Within ML-r²SCAN+rVV10 with HSE06 band edges, the KMgF₃(100) [Pm3̄m]/PbS(100) [Fm3̄m] interface is found to have a VBM of KMgF₃ relative to PbS of -4.94 eV. the GeF₂(101) [P2₁2₁2₁]/WSe₂(0001) [P6₃/mmc] interface was studied in ML-r²SCAN+rVV10 with HSE06 band edges, where its VBM of GeF₂ relative to WSe₂ equals -2.01 eV. the SnSe(010) [Cmcm]/RhYO₂(112̄2) [P6₃/mmc] interface was studied in ML-r²SCAN+rVV10 with HSE06 band edges, where its VBM of SnSe relative to RhYO₂ equals 0.73 eV. Within ML-r²SCAN+rVV10 with HSE06 band edges, the Zn₂PN₃(100) [Cmc2₁]/Li₂S(110) [Fm3̄m] interface is found to have a VBM of Zn₂PN₃ relative to Li₂S of 0.09 eV. Within ML-r²SCAN+rVV10 with HSE06 band edges, the NaCl(100) [Fm3̄m]/Rh₂S₃(001) [Pbcn] interface is found to have a VBM of NaCl relative to Rh₂S₃ of -2.61 eV. Within ML-r²SCAN+rVV10 with HSE06 band edges, the ZnSb(010) [Pbca]/Ge₂Sb₂Te₅(0001) [P3̄m1] interface is found to have a VBM of ZnSb relative to Ge₂Sb₂Te₅ of 0.21 eV. the AgGaS₂(101) [I4̄2d]/BaSnO₃(110) [Pm3̄m] interface was studied in ML-r²SCAN+rVV10 with HSE06 band edges, where its VBM of AgGaS₂ relative to BaSnO₃ equals 2.02 eV. the 4H SiC(112̄0)/CuGaSe₂(110) [I4̄2d] interface was studied in ML-r²SCAN+rVV10 with HSE06 band edges, where its VBM of SiC relative to CuGaSe₂ equals -0.76 eV. Within ML-r²SCAN+rVV10 with HSE06 band edges, the HfO₂(001) [P4₂/nmc]/La₄Ti₃O₁₂(101̄4) [R3̄] interface, fit 2 is found to have a VBM of HfO₂ relative to La₄Ti₃O₁₂ of -0.73 eV. Within ML-r²SCAN+rVV10 with HSE06 band edges, the SnO₂(100) [P4₂/mnm]/CaS(100) [Fm3̄m] interface is found to have a VBM of SnO₂ relative to CaS of -2.33 eV. Within ML-r²SCAN+rVV10 with HSE06 band edges, the BaH₂(100) [Pnma]/BaS(100) [Fm3̄m] interface is found to have a VBM of BaH₂ relative to BaS of 0.19 eV. Fm-3m NaI(100) on F-43m SiGe(110) was studied in ML-r²SCAN+rVV10 with HSE06 band edges, where its VBM of NaI relative to SiGe equals -2.03 eV. Within ML-r²SCAN+rVV10 with HSE06 band edges, the ZnGa₂O₄(100) [Fd3̄m]/BeS(110) [F4̄3m] interface is found to have a VBM of ZnGa₂O₄ relative to BeS of -2.22 eV. Within ML-r²SCAN+rVV10 with HSE06 band edges, the ZnF₂(110) [P4₂/mnm]/CaO(100) [Fm3̄m] interface is found to have a VBM of ZnF₂ relative to CaO of -4.06 eV. Within ML-r²SCAN+rVV10 with HSE06 band edges, the ZnSe(111)B [F4̄3m]/Y₂GeO₅(201̄) [C2/c] interface is found to have a VBM of ZnSe relative to Y₂GeO₅ of 2.41 eV. Within ML-r²SCAN+rVV10 with HSE06 band edges, the CuGaTe₂(110) [I4̄2d]/Lu₂O₃(110) [Ia3̄] interface is found to have a VBM of CuGaTe₂ relative to Lu₂O₃ of 2.60 eV. Within ML-r²SCAN+rVV10 with HSE06 band edges, the Pr₂O₂Se(0001) [P3̄m1]/CdSe(112̄0) [P6₃mc] interface, fit 4 (remark: 4f levels left out) is found to have a VBM of Pr₂O₂Se relative to CdSe of 0.28 eV. Within ML-r²SCAN+rVV10 with HSE06 band edges, the KCl(110) [Fm3̄m]/Ge(110) [Fd3̄m] interface, fit 2 is found to have a VBM of KCl relative to Ge of -4.39 eV. Within ML-r²SCAN+rVV10 with HSE06 band edges, the SiS₂(010) [Ibam]/MgAl₂O₄(100) [Fd3̄m] interface is found to have a VBM of SiS₂ relative to MgAl₂O₄ of 1.81 eV. Pnma GeSe(100) on Fd-3m Si(111), fit 2 was studied in ML-r²SCAN+rVV10 with HSE06 band edges, where its VBM of GeSe relative to Si equals -0.24 eV. the GdTaO₄(010) [P2/c]/CaTa₄O₁₁(101̄2) [P6₃22] interface was studied in ML-r²SCAN+rVV10 with HSE06 band edges (remark: 4f levels left out), where its VBM of GdTaO₄ relative to CaTa₄O₁₁ equals -0.70 eV. P-4m2 AlInP2(100) [zincblende (110)] on P21 Te2O5(001) was studied in ML-r²SCAN+rVV10 with HSE06 band edges, where its VBM of AlInP₂ relative to Te₂O₅ equals 2.26 eV. Within ML-r²SCAN+rVV10 with HSE06 band edges, I4/mmm BaO2(001) on Pnma Ca2SiO4(100) is found to have a VBM of BaO₂ relative to Ca₂SiO₄ of 0.81 eV. Within ML-r²SCAN+rVV10 with HSE06 band edges, the BaB₂Se₆(001) [Cmce]/Ba₄As₂O(001) [I4/mmm] interface is found to have a VBM of BaB₂Se₆ relative to Ba₄As₂O of -1.65 eV.